Surrogate-model predictions

HfZrO4 (Pc), Al on Hf's site next to Zn on Zr's site, an ordered alloy | ML-hybrid DFT (HSE06) | pairing energy for neutral defects (energy cost of separating the pair) 1.12 eV
Cu2O (Pn-3m), Ca on Cu's site next to Si on O's site | ML-predicted hybrid DFT (HSE06) | pairing energy for Fermi energy at the conduction band edge (energy cost of separating the pair) 0.12 eV
BN (F-43m), Ge on B's site next to interstitial H | ML-predicted hybrid DFT (HSE06) | pairing energy for Ge_B[+1] + H_i[+1] ⇌ (Ge_B–H_i)[+2] (energy cost of separating the pair) -0.51 eV
wurtzite AlN (P6_3mc, no. 186), N self-interstitial adjacent to a Be atom occupying an Al lattice site | estimated hybrid DFT (HSE06) | pairing energy for Fermi energy at the conduction band edge (energy cost of separating the pair) -1.13 eV
β-Ga2O3 (C2/m), W on Ga's site next to interstitial H | ML-hybrid DFT (HSE06) | pairing energy for Fermi level at the host's own trapped hole's level (energy cost of separating the pair) -0.96 eV
β-CSi, As atom occupying a C lattice site adjacent to an Al atom occupying a Si lattice site | ML-estimated hybrid DFT (HSE06) | pairing energy for Fermi energy at mid-gap (energy cost of separating the pair) 0.56 eV
zincblende InP (F-43m, no. 216), Mg atom occupying an In lattice site adjacent to an As atom occupying an In lattice site | ML-estimated hybrid DFT (HSE06) | pairing energy for neutral defects (energy cost of separating the pair) 1.26 eV
low quartz (O2Si), Na in an interstitial position adjacent to a Ca atom occupying a Si lattice site | ML-hybrid DFT (HSE06) | pairing energy for Ca_Si[-2] + Na_i[+1] ⇌ (Ca_Si–Na_i)[-1] (energy cost of separating the pair) 2.64 eV